Estimates, from a fitted model

Columns: ML-estimated zero-frequency dielectric constant; ML-estimated atomic volume Ω [Å^3]; ML-estimated melting temperature T_m [K]
AgSn2(AsO4)3: 8.9 13.96 1310
SGe0.0249P0.8051: 7.8 24.3 614
CoSbS2: 22.7 18.33 1116
Ba0.98Ca0.02ZrO3: 51 14.71 2865
Ge3Pb3Ru2Se3O22: 14.1 14.03 1078
Na3Y5Ti6O21: 85 11.72 1923
RhBr3: 6.4 25.5 730
V4SiS8: 12.6 17.25 1634